# Output of a DFT surrogate for materials that may not exist (not simulated directly)

| crystal | symmetry | system | method | remark | result |
|---|---|---|---|---|---|
| hexagonal Zr2InN(0001) contact on rhombohedral InSe(0001) | - | - | ML-r2SCAN+rVV10 with HSE06 band edges | this method failed a lab check | electron barrier 0.71 eV |
| Sc3V3CuGaAl | P-6 | - | ML-r2SCAN | - | shear modulus 51 GPa |
| tetragonal BaLa2CuO5 (barium lanthanum copper oxide) | I4/mcm | - | ML-HSE06 | - | electronic permittivity 4.49 |
| tetragonal CaPrCo4P4 (calcium praseodymium cobalt phosphide) | P4/mmm | P vacancy hopping, path: the easiest | ML-HSE06 on a learned potential's paths | - | migration barrier 2.01 eV |
| Sb(01-12)/single-layer ZrS2 junction | - | - | ML-r2SCAN+rVV10 with HSE06 band edges | this method failed a lab check | electron barrier 0.27 eV |
| monoclinic Ti2Se4O11 | Pc | - | ML-r2SCAN | without LO-TO splitting | highest zone-center phonon 930 cm-1 |
| orthorhombic SrGa2Te2Se2 | Cccm | Al interstitial defect | an ML model of the study of a defect (r2SCAN+rVV10, against HSE06's band edges) | further charges may be stable | defect's formation energy in mid-gap, under the growth that favours it 1.77 eV |
| tetragonal CsPTeO6 | I41md | - | ML-r2SCAN | - | shear modulus 75 GPa |
| amorphous Al80Sc20 oxide | - | - | ML-r2SCAN+rVV10 | a learned potential made the glass | density 3.28 g/cm³ |
| orthorhombic TiO(SeO4) | Pnma | (0 0 1) facet, from the bulk band edges | ML-HSE06 | - | ionization potential 9.05 eV |
| amorphous HfSiON (28 at.% Hf, 8.8 at.% Si, 42.3 at.% O and 20.9 at.% N) | - | - | ML-r2SCAN+rVV10 | a learned potential made the glass | formation energy -2.84 eV/atom |
| amorphous Ga3S7 | - | - | an ML model of a learned potential | - | density 2.84 g/cm³ |
| amorphous SiO2/HfO2 gate stack with 50% Al–50% Gd oxide dipole layer | - | - | ML-r2SCAN | a learned potential made the glass; this method failed a lab check; the HfO2 is largely crystalline | threshold shift -0.207 V |
| K4TiSb2F14 | P-1 | - | ML-r2SCAN | without LO-TO splitting | highest zone-center phonon 614 cm-1 |
| NaZn(SeO4)F | C2/c | - | ML-r2SCAN | - | electronic permittivity 2.77 |
| a-LuO0.33As0.78 in contact with 4H-SiC | - | - | ML-r2SCAN with hybrid band edges | a learned potential made the glass; this method failed a lab check | electron barrier -0.16 eV |